Surrogate-model predictions.

| crystal | space group | method | remark | result |
|---|---|---|---|---|
| Nb2CrZn3 | Pmma | ML-DFT-r2SCAN | - | shear modulus 74 GPa |
| Ba3AlO3NHF | Pnma | ML-DFT-r2SCAN | - | electronic permittivity 3.5 |
| amorphous 40.8Ta<sub>2</sub>O<sub>5</sub>·40.8HfO<sub>2</sub>·18.3ZrO<sub>2</sub> | - | ML-r²SCAN+rVV10 | a learned potential made the glass | formation energy -3.3 eV/atom |
| monoclinic K<sub>2</sub>PbCdF<sub>6</sub> | P2<sub>1</sub>/c | ML-DFT-r2SCAN | - | estimated band gap 4.4 eV |
| tetragonal ScZn<sub>12</sub> (100) surface | I4/mmm | ML-DFT-r2SCAN | - | surface energy 1.1 J/m2 |
| NiSi on AlGaN2(0001) | - | ML-r²SCAN with HSE06 band edges | this method failed a lab check | electron barrier 1.7 eV |
| Pt(111)–1L PdSe<sub>2</sub> interface | - | ML-r²SCAN+rVV10 | - | unrelaxed work of separation 1.8 J/m² |
| NbSn<sub>2</sub>/BAs(001) stack | - | ML-r²SCAN with HSE06 band edges | this method failed a lab check | electron barrier 1.3 eV |